Surrogate-model predictions

estimated HSE06 gives interstitial vanadium diffusion in tetragonal ZrO2 (+5 charge state) a migration barrier of 2.38 eV.